| compound | symmetry | theory | d(log moment)/d(log volume) |
|---|---|---|---|
| monoclinic MnP2O7 | P2_1 | ML-r2SCAN+U | 0.22 |
| monoclinic barium vanadium sulfide (BaVS3) | Cc | ML-r2SCAN meta-GGA | 0.32 |
| triclinic cesium yttrium iron oxide (Cs4YFe3O12) | P-1 | ML-r2SCAN+U | 0.07 |
| Fe2Rh4IrAl | P4/mmm | ML-r2SCAN meta-GGA | 0.47 |